Estimates, from a fitted model

# ML-estimated volume per atom [Å^3]; ML-estimated thermal conductivity [W/mK]
V2H9C3Br3O2F6 (P2221) = 12.85 1.24
Ti5.03Hf0.05Si2.776Al0.144 = 15.64 10.9
Pt3F = 14.17 27.9
SiP3 = 16.79 21.8
Ge5Sb2 = 23.7 11.8
H5B6IOCl = 14.13 1.71
Na2FeH6C4N4O3 = 12.65 1.96
In2Fe3S6 = 20.2 2.56
SrEu3Br5 = 33.4 0.92
Ca2Ti2CdO7 = 11.81 1.75
Cs3Hf7BCl20 = 26.3 0.87
CaBr6N4O6 = 22.0 1.34
TlAsPt5 = 16.42 16.3
FePt3Pb4O12 = 13.63 2.40
B2Ir3Nd = 13.53 16.5
TmCuSeO = 16.06 2.01
In0.25Ga1.75O3 = 10.90 8.5
Ta4Rh = 17.10 26.1
Ag2Si2S5 (Cmcm) = 21.6 0.83
Dy3Fe7P4O23 = 11.67 3.24
Co2H3PtC4IBr = 16.03 2.69
SrScTiFeO6 = 11.44 3.02
SrP2O4 = 15.22 2.84
CdMo2Pb = 18.98 15.1